Q: What does ML-r2SCAN meta-GGA give for TmTa7O19 (space group P-6c2, No. 188)?
A: The constant-volume specific heat capacity at 298 K is 0.287 J/g·K.

Q: What does ML-r2SCAN+U give for ZnMnP2O7 (space group Cc, No. 9)?
A: The constant-volume specific heat capacity at 298 K is 0.616 J/g·K.

Q: What does ML-r2SCAN+U give for Rb3MgMoPbF12 (space group Cmc2_1, No. 36)?
A: The constant-volume specific heat capacity at 298 K is 0.481 J/g·K.

Q: What does ML-r2SCAN meta-GGA give for YMgScTe4 (space group Pnma, No. 62)?
A: The constant-volume specific heat capacity at 298 K is 0.252 J/g·K.

Q: What does ML-r2SCAN+U give for CaScVO4 (space group Imma)?
A: The constant-volume specific heat capacity at 298 K is 0.673 J/g·K.

Q: What does ML-r2SCAN meta-GGA give for CaMoO4 (space group I4_1/a, No. 88)?
A: The constant-volume specific heat capacity at 298 K is 0.556 J/g·K.

Q: What does ML-r2SCAN+rVV10 give for PtCuI6 (space group C2/m, No. 12)?
A: The constant-volume specific heat capacity at 298 K is 0.191 J/g·K.

Q: What does ML-r2SCAN meta-GGA give for TlC4O2N2H3S (space group C2/m)?
A: The constant-volume specific heat capacity at 298 K is 0.474 J/g·K.